{"compound": "BiRh2GaS6", "space_group": "C2/c", "method": "ML-r2SCAN+rVV10", "density [g/cm³]": 5.7}
{"compound": "cubic HoTl (100) grown on hexagonal MoN (10-10)", "method": "ML-r2SCAN+rVV10", "shortest distance across [Å]": 2.2}
{"compound": "glassy Ca-Al-O (cation ratio Ca:Al = 63:37)", "method": "ML-r2SCAN with HSE06's shift", "remark": "a learned potential made the glass; this method failed a lab check", "refractive index at 633 nm": 1.75}
{"compound": "Pu5Pd3", "space_group": "P63/mcm", "method": "ML-r²SCAN", "absorption of a small sphere in water (400 to 700 nm) [μm²/μm³]": 16}
{"compound": "C32H28MnO10", "space_group": "P-1", "method": "ML-r²SCAN", "total infrared intensity [km/mol]": 19252}
{"compound": "NaZnSb", "space_group": "Pnma", "method": "ML-r2SCAN+rVV10 and r2SCAN", "electron polaron binding [meV]": 10}
{"compound": "SrNiCl4", "space_group": "P-1", "method": "ML-r2SCAN+U+rVV10 shifted to the HSE06 gap", "refractive index at 589 nm (along c)": 1.8}
{"compound": "C5H10BrN3O", "space_group": "P-1", "method": "ML-r²SCAN", "isochoric specific heat at 298 K [J/(g K)]": 0.90}
{"compound": "RuSn4", "space_group": "Ccce", "method": "ML-r²SCAN", "resistivity times mean free path along best axis [×10⁻¹⁶ Ω m²]": 18}
{"compound": "amorphous Ta68P26Ge6 oxide", "method": "ML-r2SCAN+rVV10", "remark": "a learned potential made the glass", "mean coordination of the cations": 5.1}
{"compound": "Sc16CoTc8Au7", "space_group": "P3m1", "method": "ML-r²SCAN", "cohesive energy [eV/atom]": 5.0}
{"compound": "SiBr2F2", "space_group": "P2_1/c", "method": "ML-rev-vdW-DF2", "volume [Å³ per atom]": 25}
{"compound": "Y2MgSn2", "space_group": "C2/m", "method": "ML-r²SCAN", "cohesive energy with spin-orbit coupling [eV/atom]": 3.9}
{"compound": "CaTi5MnAl3C4", "space_group": "Ibam", "method": "ML-r²SCAN", "resistivity times mean free path along best axis [×10⁻¹⁶ Ω m²]": 21}
{"compound": "K12SrCe3Mo2O19", "space_group": "P-1", "method": "ML-r²SCAN", "predicted least direct gap [eV]": 2.3}
{"compound": "HfPd4Cu2", "space_group": "C2/m", "method": "ML-r²SCAN", "resistivity times mean free path along worst axis [×10⁻¹⁶ Ω m²]": 19}